Surrogate-model predictions

surrogate r²SCAN+rVV10 gives P6₃/mmc Ru(101̄0) on a Cmcm ScGe₂(021) substrate a work of separation of 3.88 J/m².
surrogate r²SCAN+rVV10 gives Cmcm Pd₃S(001) on a P2₁2₁2₁ GeF₂(100) substrate (remark: this method failed a lab check: work of separation) a work of separation of 0.82 J/m².
surrogate r²SCAN+rVV10 gives P2₁/m ZrS₃(001) on an Ia3̄ Lu₂O₃(110) substrate a work of separation of 0.6 J/m².
surrogate r²SCAN+rVV10 gives I4/m Ba2CaWO6(001) on I41/amd Mg2NF(001) a work of separation of 2.21 J/m².
surrogate r²SCAN+rVV10 predicts that I222 Ag₂BaSnSe₄(010) on a R3̄m Sr₂NI(0001) substrate has a work of separation of 0.64 J/m².
surrogate r²SCAN+rVV10 predicts that Fm3̄m HfC(100) on an I4/mmm Sr₄As₂O(001) substrate (remark: this method failed a lab check: work of separation) has a work of separation of 0.72 J/m².
surrogate r²SCAN+rVV10 gives P2₁/c MoO₂(010) on a Fm3̄m Li₂O(111) substrate (remark: this method failed a lab check: work of separation) a work of separation of 0.55 J/m².
surrogate r²SCAN+rVV10 predicts that Fm3̄m CoSi₂(110) on a P4/mmm FeNi(101) substrate has a work of separation of 4.14 J/m².